README: all listed values are machine-learned estimates of what the stated method would give and should not be cited as calculations or measurements. Some random noise has been added.

The complex binding energy (neutral pair from neutral constituents, positive = bound) that ML-predicted HSE06 hybrid DFT assigns to the Ptᵢ-In_Si associate in zinc-blende SiGe (ordered alloy structure) is about 1.60 eV.
Property: binding energy (positive if they attract) (between neutral defects); system: the Cr$_{Ge}$-Cu$_{i}$ associate in Ge; ML-predicted HSE06 hybrid DFT value: 1.91 eV.
Our ML-predicted HSE06 hybrid DFT estimate of the E_bind (positive = bound) for neutral pair from neutral constituents for the Br_Ge–Fᵢ pair in zincblende SiGe (long-range-ordered alloy) is 2.7 eV.
Next is La on Ge's site next to Y on Si's site in zinc-blende SiGe (F-43m, an ordered alloy), where ML-predicted HSE06 hybrid DFT puts the binding energy (positive if they attract) (between neutral defects) at 2.29 eV.
The entry for a single zirconium interstitial held at the vacancy-dopant cluster Bi4V in Si records the ML-predicted HSE06 hybrid DFT capture energy (drop in energy on adding one neutral interstitial to the neutral cluster) as 0.52 eV.
For the AsGaV cluster in diamond cubic Si (Fd-3m) (remark: all defects neutral), the total binding energy at the ML-predicted HSE06 hybrid DFT level of theory is about 2.8 eV.
Based on ML-predicted HSE06 hybrid DFT, the binding energy (neutral defects, positive means attraction) for Re_Ge-Feᵢ in zinc-blende SiGe (atomically ordered alloy) is estimated at 1.9 eV.
The ML-predicted HSE06 hybrid DFT functional places the trap binding energy (last interstitial only, all species neutral, positive if trapped) for an interstitial platinum atom added to a vacancy decorated with one Se on adjacent substitutional sites in diamond cubic Si (Fd-3m) at about 4.43 eV.
The ML-predicted HSE06 hybrid DFT value of the cumulative binding energy for the vacancy-centred InZn2V cluster in Si (remark: all defects neutral) is 5.23 eV.
[ML-predicted HSE06 hybrid DFT] The E_bind (energy cost of separating the pair) for neutral pair from neutral constituents for the (Be_{Si}–Co_{Si}) defect complex in diamond cubic Si (Fd-3m, #227) is 0.33 eV.
Using ML-predicted HSE06 hybrid DFT, we find that the binding energy of the complex (neutral pair from neutral constituents, positive means attraction) for magnesium at the silicon position neighboring manganese at the silicon position (Mg_{Si}–Mn_{Si}) in zinc-blende Si0.5Ge0.5 (an ordered alloy) is about 0.4 eV.
The short answer is that the ML-predicted HSE06 hybrid DFT vacancy-dopant cluster binding energy (amount by which the neutral cluster lies below all its isolated neutral parts) for a vacancy decorated with one Se and three Al on adjacent substitutional sites in diamond-cubic Ge (Fd-3m) is 3.8 eV.
The ML-predicted HSE06 hybrid DFT total neutral-cluster binding energy for a vacant site bordered by three Ge and one Zn in substitutional positions in diamond cubic Si is 3.4 eV.
If ML-predicted HSE06 hybrid DFT is used for the chlorine interstitial bound to a vacancy with four Al on neighbouring lattice sites in diamond-cubic Ge (Fd-3m) (remark: all defects neutral), the resulting interstitial-to-cluster binding energy is 4.6 eV.
ML-predicted HSE06 hybrid DFT interstitial-to-cluster binding energy for a single Al4V defect in elemental silicon (Si) with a single sodium interstitial attached (remark: all defects neutral): 1.40 eV.
Turning to Mg on Si's site next to interstitial Ti in diamond cubic Si (Fd-3m), the ML-predicted HSE06 hybrid DFT binding energy (positive if they attract) (between neutral defects) amounts to 2.2 eV.
In ML-predicted HSE06 hybrid DFT, the total binding energy (neutral cluster relative to all its separate neutral parts, positive if bound) associated with a single In3BiV defect in diamond cubic silicon is about 6.5 eV.
ML-predicted HSE06 hybrid DFT incremental interstitial binding energy for a single GeV defect in diamond cubic Si (Fd-3m) with an interstitial platinum atom attached (remark: all defects neutral): about 4.9 eV.
